Machine-learning estimates, not calculations

ML-estimated r2SCAN+rVV10 gives C2/c VS4(11-1) on P41212 TeO2(100) a work of interfacial separation of 0.2 J/m².
ML-estimated r2SCAN+rVV10 predicts that I-42m Zr3GeO8(101) on P2/c Lu2WO6(100) has a work of interfacial separation of 2.09 J/m².